Estimates, from a fitted model

Columns: ML-estimated bulk modulus B [GPa]; ML-estimated Young modulus [GPa]; ML-estimated shear modulus [gigapascals]
CsFeO4Si 46.4, 62, 24
Cd(BrO3)2 [P21] 22.9, 35.3, 14
K2TeF6 [Fm-3m] 21.3, 27.7, 11
Ba0.91Sr0.09MoO4 57, 69, 27
Fe$_{5}$S$_{6}$ 52, 69, 27
CdSnSb$_{2}$ 47.9, 48.3, 18
Y$_{5}$Pd$_{2}$Pb$_{4}$ 72, 89, 34
Yb$_{5}$Fe$_{5}$S$_{13}$ 69, 84, 32
ZrTa$_{2}$W$_{3}$ 234, 241, 90
LaSb$_{0.98}$Bi$_{0.02}$ 61, 79, 32
O$_{2}$Pt$_{13}$ 271, 176, 67
La$_{2}$S$_{0.92}$Se$_{0.08}$O$_{2}$ 101, 134, 52
O0.7Se0.3 22.1, 29.4, 11
Sr$_{0.25}$Cd$_{0.75}$O 128, 133, 52
SiTeO4 [Pnna] 51, 91, 37
Yb$_{2}$Zr$_{2}$O$_{7}$ 182, 243, 90